Surrogate-model predictions

[estimated r2SCAN+rVV10] I4/mmm Pt2Si(100) on P63/mmc TaS2(0001): work of interfacial separation = 1.13 J/m²
[estimated r2SCAN+rVV10] Pm-3m BaZrO3(100) on P-4m2 AlGaAs2(001) [zincblende (100)]: work of interfacial separation = 1.29 J/m²
[estimated r2SCAN+rVV10] copper(I) chloride (100) [F4̄3m] with a LuIr₂(100) [Fd3̄m] overlayer (remark: this method failed a lab check: work of separation): work of interfacial separation = 2.93 J/m²
[estimated r2SCAN+rVV10] AgScSe₂(101̄4) [P3̄m1] with a scandium monosilicide (010) [Cmcm] overlayer (remark: this method failed a lab check: work of separation): work of interfacial separation = 1.45 J/m²
[estimated r2SCAN+rVV10] Ba(110) on Mg-ended KMgF3(001) (cubic perovskite structure) (remark: this method failed a lab check: a work of adhesion's change between two substrates): work of separation (WoS) = 0.53 J/m²
[estimated r2SCAN+rVV10] CaZnF₄(001) [I4₁/a] with a cadmium cyanamide (011̄2) [R3̄m] overlayer: work of interfacial separation = 0.56 J/m²
[estimated r2SCAN+rVV10] Ba₂ZnSb₂(010) [Ibam] with a Hf₃Si₂(100) [P4/mbm] overlayer (remark: this method failed a lab check: work of separation): work of interfacial separation = 1.57 J/m²
[estimated r2SCAN+rVV10] magnesium antimonide (0001) [P3̄m1] with a tantalum nitride (101̄0) [P6̄2m] overlayer (remark: this method failed a lab check: work of separation): work of interfacial separation = 2.54 J/m²
[estimated r2SCAN+rVV10] Pt₂Ge₃(100) [Pnma] with a Nb₃Se₄(112̄0) [P6₃/m] overlayer: work of interfacial separation = 1.31 J/m²
[estimated r2SCAN+rVV10] B₁₃C₂(011̄2) [R3̄m] with a TiIr₃(110) [Pm3̄m] overlayer: work of interfacial separation = 4.95 J/m²
[estimated r2SCAN+rVV10] silicon nitride (112̄0) [P6₃/m] with an AuSn(101̄0) [P6₃/mmc] overlayer (remark: this method failed a lab check: work of separation): work of interfacial separation = 1.86 J/m²
[estimated r2SCAN+rVV10] TmMg(110) [Pm3̄m] with a titanium trialuminide (001) [I4/mmm] overlayer: work of interfacial separation = 2.74 J/m²
[estimated r2SCAN+rVV10] P63/mmc Ti3Al(0001) on Pm-3m SrTiO3(110) (remark: this method failed a lab check: work of separation): work of interfacial separation = 2.6 J/m²
[estimated r2SCAN+rVV10] Pm-3m CsBr(110) on P4mm PbTiO3(100): work of interfacial separation = 0.56 J/m²
[estimated r2SCAN+rVV10] LaMg₂(111) [Fd3̄m] with a Ti₈C₅(0001) [R3̄m] overlayer: work of interfacial separation = 3.26 J/m²
[estimated r2SCAN+rVV10] iridium monosilicide (010) [Pnma] with an yttrium disilicide (112̄0) [P6/mmm] overlayer: work of interfacial separation = 2.61 J/m²